crystal	symmetry	functional	resistivity times mean free path [×10⁻¹⁶ Ω m²]
tetragonal Tb4YMg4Ti2	I4/mmm	ML-r²SCAN	33.3
orthorhombic BaCa2InGaCo2	Imm2	ML-r²SCAN	37.3
orthorhombic ZnAgSi2	Cmmm	ML-r²SCAN	14.0
tetragonal LiIn4	P4/nbm	ML-r²SCAN	14.9
Ti2Pt3	I4/mmm	ML-r²SCAN	13.5
orthorhombic CaYCu4	Immm	ML-r²SCAN	12.1
tetragonal Y3AuGa12	P-421m	ML-r²SCAN	24.2
AgNi6S8	P-3m1	ML-r²SCAN	66
hexagonal NbC	P-6m2	ML-r²SCAN	12.7
tetragonal Hf2MoZn	P4/mmm	ML-r²SCAN	9.7
Nb2Pd9Bi	P4/mmm	ML-r²SCAN	22.4
tetragonal MgAg2Sb3Pd3F9	P4/mmm	ML-r²SCAN+rVV10	43.2
orthorhombic HfTiAs2Ge2	Imm2	ML-r²SCAN	18.3
trigonal Nb2V4W5	P-3m1	ML-r²SCAN	7.8
HfYSn2As2	P4mm	ML-r²SCAN	20.3
AsPd2Zn4	P42/mnm	ML-r²SCAN	15.5
Y4Ir3Pd	P4/mmm	ML-r²SCAN	15.5
orthorhombic LiCd2	Immm	ML-r²SCAN	11.2
MnBe12	I4/mmm	ML-r²SCAN	17.2
orthorhombic In3SnSb2	Immm	ML-r²SCAN+rVV10	13.0
YCo3	R-3m	ML-r²SCAN	17.0
orthorhombic TiMoNi6	Pmm2	ML-r²SCAN	13.3
tetragonal RuIr6Ag	P4/mmm	ML-r²SCAN	7.3
SrHfAs2	R-3m	ML-r²SCAN+rVV10	86